Predictions of a model fitted to DFT

With ML-r2SCAN+rVV10 with HSE06 band edges, we obtain for Nb2O5(111) with an Ag(001) overlayer a Schottky barrier height for electrons of 0.49 eV.
With ML-r2SCAN+rVV10 with HSE06 band edges, we obtain for La(111) on Na2O(110) (antifluorite structure) a Schottky barrier height for electrons of 0.04 eV.
With ML-r2SCAN+rVV10 with HSE06 band edges, we obtain for AlPO4(10−12) with a Zr(0001) overlayer a Schottky barrier height for electrons of 2.54 eV.
Calculations on Li2SiO3(100) with a Re(0001) overlayer with ML-r2SCAN+rVV10 with HSE06 band edges yield a Schottky barrier height for electrons of 3.11 eV.
Calculations on La-terminated La2SiO5(010) with an Ir(001) overlayer with ML-r2SCAN+rVV10 with HSE06 band edges yield a Schottky barrier height for electrons of 3.08 eV.
Calculations on baddeleyite-type ZrO2(−111) with a TiN(001) overlayer with ML-r2SCAN+rVV10 with HSE06 band edges yield a Schottky barrier height for electrons of 0.95 eV.
Calculations on ZnF2(100) with a Ti(0001) overlayer with ML-r2SCAN+rVV10 with HSE06 band edges yield a Schottky barrier height for electrons of 1.07 eV.
With ML-r2SCAN+rVV10 with HSE06 band edges, we obtain for Zr-terminated SrZrO3(101) with a Sb(0001) overlayer a Schottky barrier height for electrons of 2.84 eV.